Surrogate-model predictions

{"formula": "cuprite (Cu₂O)", "case": "Hᵢ–Cd_Cu", "xc": "estimated HSE06", "binding energy Eb (Cd_Cu¹⁺ + Hᵢ¹⁺ -> (Cd_Cu-Hᵢ)²⁺, energy released on pairing) [eV]": -0.4}
{"formula": "beta-Ga₂O₃", "case": "Si_Ga–Si_Ga", "xc": "surrogate HSE06", "binding energy Eb (Fermi level at the host's own trapped hole's level, energy released on pairing) [eV]": -0.3}
{"formula": "diamond cubic Si", "sg": "#227", "case": "v_Si–Pd_Si", "xc": "ML-predicted HSE06", "binding energy Eb (Fermi energy at mid-gap, energy released on pairing) [eV]": 2.93}
{"formula": "HfO2", "sg": "Pca21", "case": "S on O's site next to interstitial Be", "xc": "ML-estimated HSE06", "binding energy Eb (neutral defects, energy released on pairing) [eV]": 0.43}
{"formula": "zircon (ZrSiO₄)", "case": "Kᵢ–Crᵢ", "xc": "ML-HSE06", "binding energy Eb (Crᵢ³⁺ + Kᵢ¹⁺ -> (Crᵢ-Kᵢ)⁴⁺, energy released on pairing) [eV]": -0.89}
{"formula": "α-SnO", "sg": "P4/nmm", "case": "Al on Sn's site next to Mg on Sn's site", "xc": "ML-predicted HSE06", "binding energy Eb (Al_Sn¹⁺ + Mg_Sn⁰ -> (Al_Sn-Mg_Sn)¹⁺, energy released on pairing) [eV]": 0.09}
{"formula": "InGaZnO4", "sg": "P2/m", "case": "Al on Zn's site next to B on Zn's site, an ordered alloy", "xc": "ML-estimated HSE06", "binding energy Eb (Al_Zn¹⁺ + B_Zn¹⁺ -> (Al_Zn-B_Zn)²⁺, energy released on pairing) [eV]": -0.21}
{"formula": "wurtzite GaN", "sg": "#186", "case": "Y_Ga–Fe_Ga", "xc": "ML-predicted HSE06", "binding energy Eb (Fermi energy at mid-gap, energy released on pairing) [eV]": 0.07}
{"formula": "monoclinic ZrO₂", "sg": "#14", "case": "Naᵢ–As_O", "xc": "estimated HSE06", "binding energy Eb (Fermi energy at mid-gap, energy released on pairing) [eV]": 0.48}
{"formula": "4H-SiC", "case": "Coᵢ–Pt_Si", "xc": "surrogate HSE06", "binding energy Eb (Pt_Si²⁻ + Coᵢ¹⁺ -> (Pt_Si-Coᵢ)¹⁻, energy released on pairing) [eV]": 2.07}
{"formula": "zincblende ZnSe", "sg": "#216", "case": "Liᵢ–Zr_Zn", "xc": "ML-HSE06", "binding energy Eb (neutral defects, energy released on pairing) [eV]": 0.22}
{"formula": "zincblende InP", "case": "Niᵢ–C_P", "xc": "surrogate HSE06", "binding energy Eb (C_P¹⁻ + Niᵢ⁰ -> (C_P-Niᵢ)¹⁻, energy released on pairing) [eV]": 0.33}
{"formula": "rutile TiO2", "sg": "P42/mnm", "case": "Lu on Ti's site next to Mg on Ti's site", "xc": "ML-HSE06", "binding energy Eb (neutral defects, energy released on pairing) [eV]": 0.5}
{"formula": "zincblende ZnTe", "case": "Hᵢ–Sc_Zn", "xc": "ML-predicted HSE06", "binding energy Eb (Sc_Zn¹⁺ + Hᵢ¹⁻ -> (Sc_Zn-Hᵢ)⁰, energy released on pairing) [eV]": 0.77}
{"formula": "argutite (GeO₂)", "case": "Cu_Ge–C_Ge", "xc": "ML-estimated HSE06", "binding energy Eb (C_Ge⁰ + Cu_Ge²⁻ -> (C_Ge-Cu_Ge)²⁻, energy released on pairing) [eV]": 0.85}
{"formula": "hexagonal La2O3", "sg": "P-3m1", "case": "F on O's site next to Ga on La's site", "xc": "estimated HSE06", "binding energy Eb (F_O¹⁺ + Ga_La⁰ -> (F_O-Ga_La)¹⁺, energy released on pairing) [eV]": 0.33}